Approximate values: calculated results with some random noise added.

The complex binding energy (positive means attraction) for neutral defects for Ge on Al's site next to a vacancy of Al in α-Al2O3 (R-3c) (remark: Ge_Al–v_Al can rearrange into a lower defect; v_Al can rearrange into a lower defect), according to approximate HSE06, is 5.62 eV.
[approximate HSE06] The trap depth Ec − Et (−1/−2) for the beryllium–vacancy complex (BeGa–VGa) in cubic gallium(III) antimonide (remark: Be_Ga–v_Ga(-1) may not be converged) is 0.31 eV.
The approximate HSE06 metastable trap depth Ec − Et (+2/+1) for the oxygen–oxygen complex (Oᵢ–Oᵢ) in hexagonal lanthanum(III) oxide is about 4.04 eV.
Question: For Mn in Pt at 700 K, what is the segregation free energy at grain boundaries (ΔF_seg) in approximate r2SCAN? Answer: -0.06 eV.
Result for IrSn2 on AlGaN2(000-1) (remark: this method failed its lab check), approximate r2SCAN with HSE06 band edges level, hole Schottky barrier: 0.87 eV.
For the complex binding energy (positive means attraction) for neutral defects for Cl on O's site next to La on Al's site in α-Al2O3 (R-3c), the approximate HSE06 value is about 0.6 eV.
With exchange and correlation described by approximate PBE0, the trap level Et − Ev (0/−2) for the gallium–copper complex (Ga_{Si}–Cuᵢ) in quartz (silicon dioxide) (#154) (remark: the host may rearrange around Ga_Si–Cu_i(-2)) is 7.37 eV.
Method: approximate r2SCAN (Ansatz, mesh ang: 32); property: E_seg per defect; structure: Co Σ5(100) twist GB + F_i (site 3) + N_Co (loose site) + B_Co (tight site); value: -1.58 eV.
Within approximate r2SCAN, the ΔE relative to the closest pair (lowest found, q = 0, d = 3.38 Å) for B on Si's site next to O on N's site in beta-Si3N4 (P63/m) comes to about 1.2 eV.
We consider the BiBrTe/GaSe vdW heterojunction, for which the approximate r2SCAN+rVV10 with HSE06 band edges conduction band offset of BiBrTe with respect to GaSe is -1.04 eV.
Method: approximate HSE06; property: energy barrier for migration within the (1 0 0) plane; structure: migration of the sulfur interstitial in orthorhombic yttrium trifluoride (doubly negative); value: 1.1 eV.
For the magnesium–sulfur complex (MgHf–SO) in monoclinic hafnium dioxide (#14) (remark: Mg_Hf–S_O(+6) may not be converged), the metastable trap depth Ec − Et (+6/+5) expected from approximate HSE06 is about 2.6 eV.
Question: For AlSb/GaAsSb (Sb content 93.75%) on GaSb(001), what is the valence band offset of AlSb with respect to GaAs₀.₀₆₂₅Sb₀.₉₃₇₅ in approximate HSE06 + spin-orbit coupling? Answer: -0.26 eV.
For the E_seg per defect of the tungsten Σ19(116) boundary with B incorporated interstitially at position no. 2, approximate HSE06 (Ansatz, on a learned potential's structure, mesh ang: 32) yields about -4.07 eV.
With exchange and correlation described by approximate HSE06, the complex binding energy (positive means attraction) for (Mg_{Al}-V_{Al})⁻⁴ from Mg_{Al}⁻¹ + V_{Al}⁻³ for the magnesium–vacancy complex (MgAl–VAl) in α-aluminium oxide (#167) (remark: Mg_Al–v_Al(-4) may not be converged; Mg_Al–v_Al can rearrange into a lower defect; v_Al can rearrange into a lower defect) is -1.16 eV.
For the Si₀.₅Ge₀.₅/amorphous Ti₀.₅₀(Si,Ge)0.50 interface (sample 3) with P in place of Si at site 1 of layer 3 (neighboring atoms: 2 Ge and 2 Si), approximate r2SCAN (Ansatz, on VASP's structure) gives the ΦBn shift as -0.4 eV.
The table lists the approximate r2SCAN+rVV10 with HSE06 band edges conduction band offset of Bi₂Al₄O₉ with respect to CdSnP₂ for Pbam Bi₂Al₄O₉(100) on I4̄2d CdSnP₂(110) as 1.4 eV.
